Machine-learning estimates, not calculations

Task: estimate the estimated hybrid DFT (HSE06) result for the complex formed by a Nb-on-Hf substitution and a P-on-O substitution (NbHf–PO) in m-hafnia (remark: shallow levels aren't counted).
Answer: transition level above valence band (+4/+2) 2.12 eV

Task: estimate the ML-estimated hybrid DFT (HSE06) result for the complex formed by an As-on-C substitution and a Sc-on-Si substitution (AsC–ScSi) in 4H-silicon carbide [#186] (remark: shallow levels aren't counted).
Answer: transition level above valence band (+1/0) 0.36 eV

Q: What does ML-predicted hybrid DFT (HSE06) give for C on Si's site next to In on Si's site in beta-Si3N4 [P63/m] (remark: shallow levels aren't counted)?
A: The transition level above valence band (0/-1) is 1.23 eV.

Task: estimate the estimated hybrid DFT (HSE06) result for the complex formed by a Be-on-Al substitution and a Sn-on-Al substitution (BeAl–SnAl) in wurtzite aluminum nitride (remark: shallow levels aren't counted).
Answer: transition level above valence band (+1/0) 0.46 eV

Q: What does surrogate hybrid DFT (HSE06) give for Fe on Al's site next to Mn on Al's site in alpha-Al2O3 [R-3c] (remark: shallow levels aren't counted)?
A: The transition level above valence band (+1/0) is 2.15 eV.

Task: estimate the ML-hybrid DFT (HSE06) result for the complex formed by a Ca-on-Ge substitution and a N-on-O substitution (CaGe–NO) in hexagonal germania (remark: shallow levels aren't counted).
Answer: transition level above valence band (+2/+1) 1.71 eV

Task: estimate the ML-estimated hybrid DFT (HSE06) result for the complex formed by an Al-on-Hf substitution and a Mo-on-Si substitution (AlHf–MoSi) in zircon-type hafnium silicate (remark: shallow levels aren't counted).
Answer: transition level above valence band (-1/-2) 6.04 eV

Q: What does ML-estimated hybrid DFT (HSE06) give for In on Hf's site next to Si on Zr's site in HfZrO4 [Pc] (an ordered alloy) (remark: shallow levels aren't counted)?
A: The transition level above valence band (0/-1) is 1.12 eV.

Q: What does ML-predicted hybrid DFT (HSE06) give for Hf on Y's site next to interstitial vanadium (V, which isn't a vacancy) in cubic Y2O3 [Ia-3] (remark: shallow levels aren't counted)?
A: The transition level above valence band (+2/+1) is 4.19 eV.

Task: estimate the surrogate hybrid DFT (HSE06) result for the complex formed by a Be-on-Mg substitution and a Re-on-Mg substitution (BeMg–ReMg) in rock-salt magnesium oxide (remark: shallow levels aren't counted).
Answer: transition level above valence band (0/-1) 5.56 eV